Estimates, from a fitted model

# ML-estimated formation energy [eV/at.]; ML-estimated atomic volume [Å³]; ML-estimated polycrystalline bulk modulus [gigapascals]; ML-estimated total thermal conductivity [W/mK]; ML-estimated Young's modulus E [GPa]
NaY₂AuO₅ -2.59 13.0 123 2.4 145
NbAl0.9Cu1.1 -0.30 14.7 164 17 227
InFe 0.02 17.5 84 10 113
TlPb₂I₅ -0.62 40 15.2 0.34 20.4
La₁.₂Pt₀.₈ -0.99 28 63 3.0 46.2
NaAl3 -0.04 20 50 61 69
BaSbCl₇ -1.56 29 17.0 0.9 20.7
Mo₂In 0.11 17.2 177 24 228
LiBrO₂F₂ -1.13 14.0 19.7 1.1 31.5
KHf₂NO₇ -2.54 13.7 92 1.6 117
Nb₃C -0.41 14.9 218 22 246
Tm3Ba3N5 -1.37 19.8 81 1.8 103
La2HoBrO4 -3.65 18.3 77 2.8 100
RbSbO₂ (#15) -1.65 21 25.9 1.6 34.0
ZrSe -1.45 19.9 118 6.3 164
SrCu(TiO₃)₂ -2.88 11.2 145 2.5 201